Compound & Space group & System & Functional & Remark & Result \\
\hline
amorphous Ge19As10Se58Te13 & - & - & ML-r2SCAN meta-GGA & a learned potential made the glass & static dielectric constant 10.3 \\
tetragonal AgIn$_{5}$Se$_{8}$ & P$\bar{4}$2m & substitutional Br on the Se site, growth conditions giving the lowest defect formation energy & ML-r2SCAN+rVV10 with HSE06 band edges & further charges may be stable & defect formation energy with E$_{F}$ halfway between the VBM and CBM 0.20 eV \\
rhombohedral HgIn$_{4}$As$_{4}$Se & R3m & substitutional O on the As site & ML-HSE06 hybrid DFT & further charges may be stable & charge-state transition level (+1/0) referenced to the VBM 0.29 eV \\
β-(Al$_{0.375}$Ga$_{0.625}$)$_{2}$O$_{3}$/β-Al$_{1.25}$In$_{0.5}$Ga$_{0.25}$O$_{3}$ heterostructure, pseudomorphic on β-Al$_{0.75}$Ga$_{1.25}$O$_{3}$($\bar{2}$01) & - & - & an ML model of a dielectric-dependent hybrid+SOC & this method failed a lab check & hole barrier from β-Al$_{0.75}$Ga$_{1.25}$O$_{3}$ into β-Al$_{1.25}$In$_{0.5}$Ga$_{0.25}$O$_{3}$ -0.31 eV \\
cubic BaCu$_{4}$Ag(311) surface & F$\bar{4}$3m & - & ML-RPBE & - & RPBE-calculated carbon adsorption energy ΔE_C* 2.99 eV \\
K0.5Ag0.5NbO3/La0.5Y0.5Al0.5Sc0.5O3 on KTa0.5Sb0.5O3(001) & - & - & an ML model of a dielectric-dependent hybrid+SOC & this method failed a lab check & hole barrier from K$_{0.5}$Ag$_{0.5}$NbO$_{3}$ into La$_{0.5}$Y$_{0.5}$Al$_{0.5}$Sc$_{0.5}$O$_{3}$ 0.50 eV \\
orthorhombic Ti$_{3}$N$_{4}$ & C222 & temperature: 300 & ML-r2SCAN meta-GGA & - & directionally averaged lattice thermal conductivity κ$_{l}$ at 300 K for a monoisotopic composition (Peierls–Boltzmann equation, r2SCAN) 9.3 W m-1 K-1 \\
Rh(001) on NiGe(011) (MnP structure) & - & - & ML-r2SCAN+rVV10 & this method failed a lab check & work of separation (WoS) 3.76 J m-2 \\